Estimated by a model fitted to DFT

{"formula": "Fm-3m TiC(100) on Fm-3m LaS(100)", "xc": "estimated r2SCAN+rVV10", "work of separation [J/m2]": 1.5}
{"formula": "Ba(110)/NaTaO3(010) (orthorhombic perovskite type)", "xc": "estimated r2SCAN+rVV10", "remark": "this method failed a lab check: a work of adhesion's change between two substrates", "work of separation [J/m2]": 0.99}
{"formula": "RuS2(100) (Pa-3)/LaAlO3(01-12) (R-3c) interface", "xc": "estimated r2SCAN+rVV10", "work of separation [J/m2]": 0.69}
{"formula": "Zr2Se(100) (Pnnm)/HoTl(110) (Pm-3m) interface", "xc": "estimated r2SCAN+rVV10", "work of separation [J/m2]": 1.81}